formula & space group & system & functional & remark & result \\
\hline
Ir$_2$P contact to AlAs(110) & - & - & ML-r2SCAN with HSE06 band edges & this method failed a lab check & p-type Schottky barrier 1.18 eV \\
Sr$_2$CuN$_2$ & No. 18 & - & ML-r2SCAN & - & cohesive energy (E$_{coh}$) 3.89 eV/atom \\
MnRh5Ga4 & P4/mmm & - & ML-r2SCAN & - & elastic modulus (E) 237 GPa \\
WMo2O7 & Pc & - & ML-r2SCAN+rVV10 & - & magnetic moment 0.001 Bohr magnetons per atom \\
Al$_2$BiS$_4$ & No. 82 & - & ML-r2SCAN & - & stiffness coefficient c$_{12}$ 15 GPa \\
LaScZn & No. 128 & - & ML-r2SCAN & - & DOS at the Fermi level 0.78 per eV per atom \\
Mo$_2$MnIr$_3$ & No. 65 & - & ML-r2SCAN & - & imaginary part of the dielectric constant due to interband transitions at 0.75 eV 53 \\
Ba$_6$La$_9$Y$_5$In$_{12}$Sn$_8$ & No. 174 & - & ML-r2SCAN & - & transverse speed of sound 2.10 km s⁻¹ \\
Zr$_3$TaSiPO$_{13}$ & No. 62 & - & ML-r2SCAN & - & first-order pressure coefficient of the electronic gap 25 meV/GPa \\
Na4WSe4S & P4/nmm & at 300 K & ML-r2SCAN & - & median free path of the heat carriers 9.4 nm \\
CaMg$_2$ & No. 194 & - & ML-r2SCAN & - & ρ$_{0λ}$ product 16.8 ×10⁻¹⁶ Ω m² \\
Ge$_8$Te$_3$Se$_2$S$_3$ & No. 160 & T/K = 300 & ML-r2SCAN+rVV10 & - & median free path of the heat carriers 9.0 nm \\
Ni$_2$Ir$_3$ & No. 139 & - & ML-r2SCAN & - & largest local moment 0.64 μ_B \\
Ca$_2$Ni$_{11}$O$_{13}$ & No. 71 & - & ML-r2SCAN+U & - & CB1–CB2 separation within the CBM spin channel 0.11 eV \\
Ca8MgSi8P14 & Cc & Ca vacancy, in the growth that favours it most & ML-r2SCAN with HSE06 band edges & further charges may be stable & E$_f$(q = +1, E$_F$ = E$_{VBM}$) 2.37 eV \\
Rh6PtSe5 & C2/m & - & ML-r2SCAN & - & Debye-averaged speed of sound 2.75 km s⁻¹ \\